Approximate values: calculated results with some random noise added.

Checked the approximate r2SCAN maximum saddle-point energy of jumps in which the solute moves for As-vacancy-assisted migration of As-site Se in zincblende aluminum arsenide (charge state +2) (remark: The guest and the vacancy have formal charges of one sign, so they may repel, and be kept together only by the definition) and got about 2.19 eV.
We consider Ge-vacancy-assisted migration of Ge-site Hf in rutile germanium oxide (charge state -4), for which the approximate HSE06 maximum saddle-point energy of jumps in which the solute moves is about 2.87 eV.
Approximate r2SCAN maximum saddle-point energy of jumps in which the solute moves for As-vacancy-assisted migration of As-site P in zincblende gallium(III) arsenide (charge state -1): about 2.2 eV.
Turning to Ge-vacancy-assisted migration of Ge-site Ti in rutile germanium oxide (charge state -4), the approximate HSE06 maximum saddle-point energy of jumps in which the solute moves amounts to about 3.3 eV.
Turning to Ta-vacancy-assisted migration of Ta-site In in bcc tantalum metal, the approximate r2SCAN maximum saddle-point energy of jumps in which the solute moves amounts to about 0.35 eV.
Estimated maximum saddle-point energy of jumps in which the solute moves for Al-vacancy-assisted migration of Al-site Zn in corundum aluminium oxide (charge state -4) (remark: The guest and the vacancy have formal charges of one sign, so they may repel, and be kept together only by the definition) (approximate r2SCAN): 2.59 eV.
In the approximate HSE06 description of Sc-vacancy-assisted migration of Sc-site Y in bixbyite scandium(III) oxide (charge state -3), the maximum saddle-point energy of jumps in which the solute moves is about 2.82 eV.
Estimated maximum saddle-point energy of jumps in which the solute moves for Zn migration by the vacancy mechanism in CoSi2 (Fm-3m, fluorite-type, on Co's site, paired with a vacancy of Co) (approximate r2SCAN): about 1.6 eV.
The approximate r2SCAN result for the maximum saddle-point energy of jumps in which the solute moves of N-vacancy-assisted migration of N-site F in rocksalt titanium mononitride is 2.2 eV.
[approximate r2SCAN] The maximum saddle-point energy of jumps in which the solute moves for P-vacancy-assisted migration of P-site N in zincblende gallium(III) phosphide (charge state +1) (remark: At the lowest form or the saddle a carrier is only weakly bound, and spreads over much of the supercell) is about 2.8 eV.
For Ge-vacancy-assisted migration of Ge-site Sb in diamond-cubic germanium (charge state -2, unpaired electrons: 1) (remark: At the lowest form or the saddle a carrier is only weakly bound, and spreads over much of the supercell; The program warned of excitonic_instability at the lowest form or on the highest hop, so an electronic state may not be the lowest), we find the approximate HSE06 maximum saddle-point energy of jumps in which the solute moves to be about 0.36 eV.
Density functional theory with approximate r2SCAN puts the maximum saddle-point energy of jumps in which the solute moves for Ge migration by the vacancy mechanism in Ga2O3 (C2/m, β-phase, on Ga's site, paired with a vacancy of Ga, charge -2) at about 2.94 eV.
Approximate HSE06 predicts the maximum saddle-point energy of jumps in which the solute moves for Hf-vacancy-assisted migration of Hf-site Y in monoclinic hafnium dioxide (charge state -5) (remark: The guest and the vacancy have formal charges of one sign, so they may repel, and be kept together only by the definition) to be 2.29 eV.
With approximate HSE06, the maximum saddle-point energy of jumps in which the solute moves for S migration by the vacancy mechanism in Si (Fd-3m, diamond-cubic, on Si's site, paired with a vacancy of Si, charge +1, unpaired electrons: 1) (remark: The lowest form's or the saddle's largest moves, in the smaller cell and then in HSE06, add up to over 0.8 Å, so HSE06's value is less sure) is 1.66 eV.
With the approximate HSE06 functional, the maximum saddle-point energy of jumps in which the solute moves for Cd-vacancy-assisted migration of Cd-site Ti in zincblende cadmium telluride (charge state 0) works out to about 1.78 eV.
According to approximate r2SCAN, the maximum saddle-point energy of jumps in which the solute moves for Zn migration by the vacancy mechanism in GaN (P63mc, wurtzite, on Ga's site, paired with a vacancy of Ga, charge -4) (remark: The guest and the vacancy have formal charges of one sign, so they may repel, and be kept together only by the definition) equals 1.82 eV.
Approximate r2SCAN | Ga-vacancy-assisted migration of Ga-site B in β-gallia (charge state -3) | maximum saddle-point energy of jumps in which the solute moves | 1.8 eV
Within the approximate HSE06 approximation, the maximum saddle-point energy of jumps in which the solute moves for O-vacancy-assisted migration of O-site Cl in bixbyite scandium(III) oxide (charge state +3) takes the value about 2.13 eV.
